Estimated by a model fitted to DFT

[ML-estimated r²SCAN+rVV10] Pnma Ru2Si(010)/Fm-3m HfB12(110) stack: ideal work of separation = 4.89 J/m²
[ML-estimated r²SCAN+rVV10] P21/m Ir4Si5(001)/Fd-3m MgRh2O4(100) stack (remark: this method failed a lab check: work of separation): ideal work of separation = 4.03 J/m²